Estimates for ideal, clean interfaces

{"formula": "tetragonal MoO2(001)/body-centered tetragonal In(001) interface", "xc": "ML-r2SCAN+rVV10", "work of interfacial separation [J m-2]": 1.04}
{"formula": "tetragonal MnIr(112)/orthorhombic Ge2ON2(110) interface", "xc": "ML-r2SCAN+rVV10", "remark": "this method failed a lab check: work of separation", "work of interfacial separation [J m-2]": 2.32}
{"formula": "orthorhombic PtGe2(110)/rhombohedral Ni3Se2(10-11) interface", "xc": "ML-r2SCAN+rVV10", "work of interfacial separation [J m-2]": 1.34}
{"formula": "monoclinic TiO(20-1)/cubic GaSb(100) interface", "xc": "ML-r2SCAN+rVV10", "remark": "this method failed a lab check: work of separation", "work of interfacial separation [J m-2]": 1.51}
{"formula": "R-3 ZnSnF6(01-12) on R-3 MgPdF6(0001)", "xc": "ML-r2SCAN+rVV10", "work of interfacial separation [J m-2]": 0.13}
{"formula": "cubic AlP(110)/tetragonal AgInSe2(101) interface", "xc": "ML-r2SCAN+rVV10", "work of interfacial separation [J m-2]": 0.62}
{"formula": "monoclinic MgMoO4(110)/monoclinic HgCdO2(11-1) interface", "xc": "ML-r2SCAN+rVV10", "work of interfacial separation [J m-2]": 0.71}
{"formula": "cubic Ir(100)/tetragonal Ca4Sb2O(001) interface", "xc": "ML-r2SCAN+rVV10", "remark": "this method failed a lab check: work of separation", "work of interfacial separation [J m-2]": 2.13}
{"formula": "Al3Sc(111) in contact with HfGeO4(112)", "xc": "ML-r2SCAN+rVV10", "remark": "this method failed a lab check: a work of adhesion's change between two substrates", "work of separation (WoS) [J m-2]": 2.24}
{"formula": "fcc Al(110)/tetragonal SrMoO4(101) interface", "xc": "ML-r2SCAN+rVV10", "remark": "this method failed a lab check: work of separation", "work of interfacial separation [J m-2]": 0.59}
{"formula": "cubic RuAl(110)/tetragonal CdSnAs2(110) interface", "xc": "ML-r2SCAN+rVV10", "remark": "this method failed a lab check: work of separation", "work of interfacial separation [J m-2]": 2.47}
{"formula": "pyrite-type PdAs2(110)/body-centered tetragonal In(101) interface", "xc": "ML-r2SCAN+rVV10", "work of interfacial separation [J m-2]": 1.28}